Task: estimate the ML-r²SCAN+U result for Ga1 Ni1 O4 V1 (#63).
Answer: T<sub>ord</sub> (mean field) 98 K

Q: What does ML-r²SCAN+rVV10 give for Cl8 Cs2 Sn3 (#12)?
A: The cohesive energy per atom is 3.3 eV/atom.

Q: What does ML-DFT-r2SCAN give for Mg4 Pd1 Sb3 (#25)?
A: The density of states at the Fermi level is 0.31 per eV per atom.

Task: estimate the ML-DFT-r2SCAN result for Fe2 Ga3 Mg2 Pd12 Pt8 (#2) (remark: probably metallic, and in good metals electrons carry most of the heat).
Answer: amorphous limit of the lattice thermal conductivity 0.81 W m-1 K-1

Task: estimate the ML-r²SCAN+rVV10 result for Na1 Se2 Y1 (#166).
Answer: ω<sub>LO</sub>,max at Γ 247 cm⁻¹

Task: estimate the ML-DFT-r2SCAN result for Al3 Co1 Y2 (#194).
Answer: C<sub>abs</sub>/V of a small sphere in water (700–1350 nm) 4.6 μm²/μm³

Q: What does ML-r²SCAN+rVV10 give for a (010)-oriented surface of Cu5 S10 Si2 Y1 Zr1 (#13)?
A: The isotropic surface stress f (tensile positive) is 0.2 N/m.

Task: estimate the ML-DFT-r2SCAN result for O9 Se3 W1 (#9).
Answer: r2SCAN gap without SOC 2.8 eV